Machine-learning estimates, not calculations

Compound	Functional	Remark	Ideal work of separation [J m⁻²]
C2/c Nb2O5 (100) covered by Fd-3m YPt2 (111)	ML-estimated r2SCAN+rVV10	this method failed a lab check: work of separation	2.19
Fm-3m Fe3Al (111) covered by Pnnm Pd2B (110)	ML-estimated r2SCAN+rVV10	-	3.5
C2/c BiVO4 (11-1) covered by Fm-3m Ca (111)	ML-estimated r2SCAN+rVV10	this method failed a lab check: work of separation	2.78
Cmcm La3TaO7 (001) covered by Fm-3m Cu (100)	ML-estimated r2SCAN+rVV10	this method failed a lab check: work of separation	1.07
Fd-3m TiW (100) [bcc (100)] covered by I41md NbP (101)	ML-estimated r2SCAN+rVV10	-	4.65
Pnma IrSi(101) on P-3m1 Ta2C(10-10)	ML-estimated r2SCAN+rVV10	-	5.33
Pnnm Pd2B(110) on Pbcn W2C(101)	ML-estimated r2SCAN+rVV10	-	3.97
Pm-3m YZn (100) covered by I4/mmm SrGa4 (112)	ML-estimated r2SCAN+rVV10	-	2.06
Mg (0001)/HfO2 (001) (baddeleyite type) stack	ML-estimated r2SCAN+rVV10	this method failed a lab check: a work of adhesion's change between two substrates	1.12
P6322 Ni3N(0001) on Fm-3m SrF2(111)	ML-estimated r2SCAN+rVV10	this method failed a lab check: work of separation	0.67
Fm-3m CaSe (100) covered by Fd-3m Ge (100)	ML-estimated r2SCAN+rVV10	-	0.87
I4/mmm Mn2Au(001) on Fm-3m ScSb(100)	ML-estimated r2SCAN+rVV10	-	1.83